# Learned estimates of DFT results

When PtTi2O6 (space group Pnnm) is calculated with ML-HSE06, on the structure from r2SCAN, the clamped-ion dielectric permittivity ε(∞) is 6.52.

When Se_Bi in SrBi2O6 (space group P-31m, trigonal) is calculated with ML-r2SCAN with HSE06 band edges (remark: further charges may be stable), the acceptor ionization energy (0/-) is 2.61 eV.

When Cs6Sn2Hg3S9 (space group P1, triclinic) is calculated with ML-r2SCAN+rVV10 and PBEsol+U, the static dielectric constant is 9.8.

We ran ML-r2SCAN+rVV10 on VIr3 (100) [Pm-3m] grown on PbCl2 (001) [Pnma], fit 4 (remark: this method failed a lab check) and found that its interfacial work of separation is 1.35 J m⁻².

When Sr6H21C17N5O22 (space group P-62m, hexagonal) is calculated with ML-r2SCAN meta-GGA, the heat of formation is -1.21 eV atom⁻¹.

When V42In5Ga6Sn4 (space group Fmm2) is calculated with ML-r2SCAN meta-GGA, the heat of formation is -0.13 eV atom⁻¹.

When P_S in NiIn2Se2S2 (space group P1, triclinic) is calculated with ML-r2SCAN+rVV10 with HSE06 band edges (remark: further charges may be stable), the acceptor ionization energy (0/-) is 0.80 eV.

We ran ML-r2SCAN meta-GGA on Hf3Ge6Au8Se4 (space group F-43m, cubic) and found that its shear modulus of elasticity is 20.8 GPa.

When P63/mmc Cd(0001) on P-62m Pd2Si(10-10) is calculated with ML-r2SCAN+rVV10 (remark: this method failed a lab check), the interfacial work of separation is 1.96 J m⁻².

When Ni2GaGe2 (space group P-3m1, trigonal) is calculated with ML-r2SCAN, quasi-harmonic to first order, the αV/3 at 300 K (r2SCAN) is 14.2 ppm/K.

When the GaPSb (Sb content 37.5%)–Ge heterointerface, strained to In0.6875Al0.3125As (001) is calculated with ML-HSE06 + spin-orbit coupling (remark: this method failed a lab check), the valence band offset (first layer relative to the second layer) is -0.35 eV.

When MgZrTiNi2Au (space group P2_1/m, monoclinic) is calculated with ML-r2SCAN meta-GGA, the bare plasma frequency ωpl is 2.89 eV.

We ran ML-r2SCAN+rVV10 on amorphous Se0.77Ga0.2Ge0.03 (remark: a learned potential made the glass) and found that its energy of formation from the elements is -0.26 eV atom⁻¹.

When K_Cs in Cs4Cd2SbH2Br7F8 (space group P-1, triclinic) is calculated with ML-HSE06 hybrid DFT (remark: further charges may be stable), the (+/0) level relative to the valence band maximum is 0.44 eV.

We ran ML-r2SCAN meta-GGA on amorphous Fe61P31Mg8 (remark: a learned potential made the glass) and found that its mass density is 6.12 g/cm^3.

When Pnma PdGe(101) on Pna21 MgSiN2(010) is calculated with ML-r2SCAN+rVV10 (remark: this method failed a lab check), the interfacial work of separation is 1.61 J m⁻².